Surrogate-model predictions for possibly hypothetical materials (not calculations):

ML-r2SCAN gives a neutral Rh monovacancy in Rh13Ru3Mg8C (space group Cm) (Rh-rich regime) an E_f of 1.05 eV.
ML-r2SCAN+rVV10 predicts that the (111) surface of SnMgSr2O5 (space group Cmc2_1) has a surface formation energy of 1.29 J/m^2.
ML-r2SCAN+rVV10 predicts that single-layer Bi2Te3 in contact with Ir(100) has a work of separation without relaxation of 2.86 J/m^2.
ML-r2SCAN predicts that a-Y0.54Sc0.28Zr0.09Te0.09O1.59 (remark: a learned potential made the glass) has a static relative permittivity of 19.6.